Machine-learning estimates for materials that may not exist

ML-HSE06 + SOC run on interface of Zn0.75Mg0.25S0.4375Te0.5625 with In0.4375Al0.1875Ga0.375As0.6875Sb0.3125 on GaSb(001) finished: predicted bandgap of Zn0.75Mg0.25S0.4375Te0.5625 = 1.8 eV
ML-HSE06 + SOC run on interface of Ga0.9375Al0.0625As with GaAs on GaAs0.625P0.375(110) finished: predicted bandgap of Al0.0625Ga0.9375As = 1.5 eV
ML-HSE06 + SOC run on interface of CdSe with Zn0.5Hg0.5Te on GaSb(001) finished: predicted bandgap of CdSe = 1.4 eV
ML-HSE06 + SOC run on interface of GaN with Mg0.25Cd0.25Zn0.5O on Mg0.125Zn0.875O(10−10) finished: predicted bandgap of GaN = 2.9 eV
ML-HSE06 + SOC run on GaAs0.125P0.625Sb0.25/MgS on GaAs(001) finished: predicted bandgap of GaAs0.125P0.625Sb0.25 = 1.6 eV
ML-HSE06 + SOC run on Ge/Si0.03125Ge0.96875 on InP(001) finished: predicted bandgap of Ge = 0.30 eV
ML-HSE06 + SOC run on interface of GaP0.6875As0.3125 with Ga0.0625Al0.9375P on AlP0.4375Sb0.5625(001) finished: predicted bandgap of GaAs0.3125P0.6875 = 0.9 eV
ML-HSE06 + SOC run on interface of Cd0.75Hg0.25S with Al0.0625In0.9375P on GaSb(001) finished: predicted bandgap of Hg0.25Cd0.75S = 1.3 eV
ML-HSE06 + SOC run on interface of ZnTe with Cd0.5625Mg0.4375S0.1875Se0.8125 on In0.875Al0.125As(001) finished: predicted bandgap of ZnTe = 2.0 eV
ML-HSE06 + SOC run on interface of GaSb0.75As0.25 with Al0.3125In0.6875As on InP(001) finished: predicted bandgap of GaAs0.25Sb0.75 = 0.6 eV
ML-HSE06 + SOC run on interface of Ga0.5625In0.4375P with Ga0.1875Al0.8125As on AlAs0.8125P0.1875(001) finished: predicted bandgap of In0.4375Ga0.5625P = 2.0 eV
ML-HSE06 + SOC run on interface of GaP with In0.875Ga0.125As0.375P0.625 on AlP(001) finished: predicted bandgap of GaP = 2.1 eV
ML-HSE06 + SOC run on interface of Ga0.0625In0.9375As with Si0.09375Ge0.78125Sn0.125 on InP(001) finished: predicted bandgap of In0.9375Ga0.0625As = 0.34 eV
ML-HSE06 + SOC run on interface of Mg0.25Zn0.75Se with Al0.625In0.375P on InP(110) finished: predicted bandgap of Zn0.75Mg0.25Se = 2.1 eV
ML-HSE06 + SOC run on interface of GaSb with Ga0.0625In0.9375P on GaAs0.5625Sb0.4375(001) finished: predicted bandgap of GaSb = 0.6 eV
ML-HSE06 + SOC run on interface of Al0.625Ga0.375As0.5Sb0.5 with InP0.375As0.625 on In0.875Ga0.125P(001) finished: predicted bandgap of Al0.625Ga0.375As0.5Sb0.5 = 1.5 eV
ML-HSE06 + SOC run on interface of GaSb0.0625As0.9375 with In0.5625Al0.0625Ga0.375As0.5625P0.4375 on In0.375Ga0.625As(001) finished: predicted bandgap of GaAs0.9375Sb0.0625 = 0.8 eV
ML-HSE06 + SOC run on interface of Al0.5Ga0.5As0.625Sb0.375 with Ga0.4375In0.5625As on InP(001) finished: predicted bandgap of Al0.5Ga0.5As0.625Sb0.375 = 1.4 eV
ML-HSE06 + SOC run on interface of GaP0.375As0.625 with AlP on AlAs0.1875P0.8125(110) finished: predicted bandgap of GaAs0.625P0.375 = 1.8 eV
ML-HSE06 + SOC run on interface of In0.3125Al0.375Ga0.3125As with GaSb0.0625As0.9375 on InP(001) finished: predicted bandgap of In0.3125Al0.375Ga0.3125As = 1.2 eV
ML-HSE06 + SOC run on MgS0.3125Se0.6875/In0.125Ga0.875As0.6875Sb0.3125 on InP(001) finished: predicted bandgap of MgS0.3125Se0.6875 = 3.7 eV
ML-HSE06 + SOC run on interface of Ge with Al0.1875Ga0.8125As0.125P0.875 on GaAs(110) finished: predicted bandgap of Ge = 0.7 eV
ML-HSE06 + SOC run on interface of In0.6875Al0.3125As0.5P0.5 with In0.1875Al0.75Ga0.0625As0.625Sb0.375 on InP(001) finished: predicted bandgap of In0.6875Al0.3125As0.5P0.5 = 1.5 eV
ML-HSE06 + SOC run on interface of Nb with MgTe0.0625S0.9375 on AlAs(001) finished: predicted bandgap of Nb = 1.8 eV